Estimates for ideal, clean interfaces

Q: What does estimated r2SCAN+rVV10 give for Co(0001) in contact with rhombohedral perovskite-structured LaAlO3(10−14) (remark: this method failed a lab check: a work of adhesion's change between two substrates)?
A: The interfacial work of separation is 1.36 J/m2.

Q: What does estimated r2SCAN+rVV10 give for CuAu(101) on CaSnO3(001) (orthorhombic perovskite structure) (remark: this method failed a lab check: a work of adhesion's change between two substrates)?
A: The interfacial work of separation is 1.19 J/m2.

Q: What does estimated r2SCAN+rVV10 give for a film of tetragonal Mo2N(001) on orthorhombic SrZrO3(010) (remark: this method failed a lab check: work of separation)?
A: The interfacial work of separation is 2.48 J/m2.

Q: What does estimated r2SCAN+rVV10 give for a film of cubic CuS2(110) on tetragonal MnGa(001)?
A: The interfacial work of separation is 3.52 J/m2.

Q: What does estimated r2SCAN+rVV10 give for a film of orthorhombic InS(010) on orthorhombic Ag2GeS3(100)?
A: The interfacial work of separation is 0.27 J/m2.

Q: What does estimated r2SCAN+rVV10 give for a film of hexagonal Sr(10-11) on orthorhombic Cr3C2(001)?
A: The interfacial work of separation is 1.87 J/m2.

Task: estimate the estimated r2SCAN+rVV10 result for a film of cubic Fe(110) on orthorhombic ScAlN2(010) [wurtzite (10-10)] (remark: this method failed a lab check: work of separation).
Answer: interfacial work of separation 2.06 J/m2

Q: What does estimated r2SCAN+rVV10 give for a film of orthorhombic NiB(111) on TiSi2(111) [Fddd]?
A: The interfacial work of separation is 2.31 J/m2.

Q: What does estimated r2SCAN+rVV10 give for Pm-3m YbHg(110) on Fd-3m LaNi2(110)?
A: The interfacial work of separation is 2.38 J/m2.

Task: estimate the estimated r2SCAN+rVV10 result for a film of tetragonal LuPO4(100) on trigonal MgBr2(0001).
Answer: interfacial work of separation 0.22 J/m2

Task: estimate the estimated r2SCAN+rVV10 result for a film of tetragonal ThOS(001) on orthorhombic Sr3Sn2O7(100).
Answer: interfacial work of separation 0.77 J/m2

Task: estimate the estimated r2SCAN+rVV10 result for a film of orthorhombic CrB4(100) on cubic BaO(100) (remark: this method failed a lab check: work of separation).
Answer: interfacial work of separation 2.14 J/m2

Q: What does estimated r2SCAN+rVV10 give for a film of hexagonal Ti(10-10) on rhombohedral ZnSnF6(01-12) (remark: this method failed a lab check: work of separation)?
A: The interfacial work of separation is 4.39 J/m2.

Task: estimate the estimated r2SCAN+rVV10 result for a film of hexagonal Nb2AlC(0001) on hexagonal WC(10-11).
Answer: interfacial work of separation 5.46 J/m2

Q: What does estimated r2SCAN+rVV10 give for a film of tetragonal Zr2Si(101) on tetragonal AuI(001) (remark: this method failed a lab check: work of separation)?
A: The interfacial work of separation is 1.4 J/m2.

Task: estimate the estimated r2SCAN+rVV10 result for a film of rhombohedral PdCoO2(01-12) on rhombohedral B6P(10-11) (remark: this method failed a lab check: work of separation).
Answer: interfacial work of separation 2.8 J/m2